# Neural-network predictions for known or invented materials (not simulated directly)

Zr₅₃Ga in F4̄3m by ML-HSE06 => formation energy per atom -0.02 eV per atom